Estimated by a model fitted to DFT

With ML-r²SCAN+rVV10, we obtain for BaZnO2(10-10) [P3121] on top of HfSiO4(100) [I41/amd] a work of interfacial separation of 1.77 J/m².
With ML-r²SCAN+rVV10, we obtain for Pm-3m HfIr3(100) on R-3m LiCoO2(10-14) (remark: this method failed a lab check: work of separation) a work of interfacial separation of 3.64 J/m².
Calculations on MoC(11-20) [P-6m2] on top of ScTaO4(010) [P2/c] with ML-r²SCAN+rVV10 (remark: this method failed a lab check: work of separation) yield a work of interfacial separation of 1.87 J/m².
Calculations on CuAlS2(110) [I-42d] on top of BN(100) [F-43m] with ML-r²SCAN+rVV10 yield a work of interfacial separation of 1.48 J/m².
With ML-r²SCAN+rVV10, we obtain for Fd-3m MgAl2O4(111) on R-3m Ba3V2O8(0001) a work of interfacial separation of 2.26 J/m².
Calculations on Sn(100) [I41/amd] on top of ZnTe(110) [F-43m] with ML-r²SCAN+rVV10 (remark: this method failed a lab check: work of separation) yield a work of interfacial separation of 0.43 J/m².
With ML-r²SCAN+rVV10, we obtain for ZrSi2(001) [Cmcm] on top of GaP(110) [F-43m] (remark: this method failed a lab check: work of separation) a work of interfacial separation of 1.26 J/m².
With ML-r²SCAN+rVV10, we obtain for Ta2AlC(0001) [P63/mmc] on top of Sr2Nb5O9(001) [P4/mmm] a work of interfacial separation of 2.15 J/m².